Output of a DFT surrogate (not simulated directly)

Be(0001) on LaInO3(001) (orthorhombic perovskite structure) by ML-r²SCAN+rVV10 (remark: this method failed a lab check) => separation work 2.02 J/m²
Mo2InO7F (P2/c) by ML-r2SCAN => hole mass 3.3 m0
C16H11SnOS2 (P-1) by ML-r²SCAN+rVV10 => hole mass 4.7 m0
Cmcm HfSi2(010) on Pmn21 AgCd2GaS4(010) by ML-r²SCAN+rVV10 with HSE06 band edges (remark: this method failed a lab check) => barrier height Φ_Bn 0.43 eV
InO(OH) (indium oxide hydroxide) (P21/c), (001) slab by ML-r²SCAN+rVV10 => ionization energy 6.57 eV
CsCaZn2F9 (Amm2) by ML-r2SCAN => plasma energy 1.33 eV
amorphous Se0.65In0.19As0.11Ag0.05 by ML-r²SCAN+rVV10 (remark: a learned potential made the glass) => ΔE_f -0.26 eV per atom
Ga2ZnSiAs4 (I-42m), hydrogen at an interstitial site (H_{i}), defect formation energy minimized over growth conditions by ML-r²SCAN with HSE06 band edges (remark: further charges may be stable) => defect formation energy at mid-gap 2.00 eV
Zn3In2Hf2 (P63mc), (10-10) slab by ML-r2SCAN => WF 4.36 eV
Ga5As3Se3 (Fm-3m), (331) slab by ML-RPBE => adsorption energy of CO calculated with the RPBE functional -0.24 eV
AlVMo6Rh9 (P21212), (010) surface by ML-RPBE => E_ad of O using RPBE -0.86 eV
TaTi2AlO8 (Immm), (010) slab by ML-r2SCAN => ionization energy 7.76 eV